Machine-learning estimates, not calculations

Calculations on cerium (111)/scandium oxide (110) (bixbyite structure) with ML-r2SCAN+rVV10 (remark: this method failed a lab check: a work of adhesion's change between two substrates) yield a work of interfacial separation per unit area of 1.6 J/m2.
Calculations on a film of tetragonal tantalum arsenide (103) on fcc aluminum (110) with ML-r2SCAN+rVV10 yield an interface separation energy of 1.6 J/m2.
Calculations on P63/mmc Os(0001) on Pm-3m MgAu(110) with ML-r2SCAN+rVV10 yield an interface separation energy of 3.1 J/m2.
Calculations on a film of orthorhombic hafnium pentatelluride (010) on indium monoselenide (0001) [P6_3/mmc] with ML-r2SCAN+rVV10 (remark: this method failed a lab check: work of separation) yield an interface separation energy of 0.2 J/m2.
With ML-r2SCAN+rVV10, we obtain for a film of tetragonal zirconium trialuminide (001) on orthorhombic scandium monosilicide (001) an interface separation energy of 2.1 J/m2.
Calculations on iridium (001)/Ta-terminated ditantalum nitride (0001) (ε-Fe2N structure) with ML-r2SCAN+rVV10 (remark: this method has passed no lab check, and failed one on pairs that react) yield a work of interfacial separation per unit area of 7.6 J/m2.
With ML-r2SCAN+rVV10, we obtain for zinc (0001)/Si-terminated lanthanum oxyorthosilicate (010) (X1 oxyorthosilicate structure) (remark: this method failed a lab check: a work of adhesion's change between two substrates) a work of interfacial separation per unit area of 0.5 J/m2.
With ML-r2SCAN+rVV10, we obtain for a film of tetragonal titanium aluminide (101) on hexagonal sodium phosphide (10-10) (remark: this method failed a lab check: work of separation) an interface separation energy of 1.1 J/m2.
Calculations on beryllium (0001)/Ti-terminated Ti2SC (0001) (211 MAX structure) with ML-r2SCAN+rVV10 (remark: this method has passed no lab check, and failed one on pairs that react) yield a work of interfacial separation per unit area of 4.1 J/m2.
With ML-r2SCAN+rVV10, we obtain for a film of hexagonal LaZn5 (10-10) on hexagonal holmium (0001) an interface separation energy of 2.8 J/m2.
With ML-r2SCAN+rVV10, we obtain for a film of rhombohedral nickel(II) sulfide (11-20) on trigonal tantalum hemicarbide (0001) an interface separation energy of 3.9 J/m2.
With ML-r2SCAN+rVV10, we obtain for a film of hexagonal zinc (0001) on C15 HfMo2 (100) an interface separation energy of 3.4 J/m2.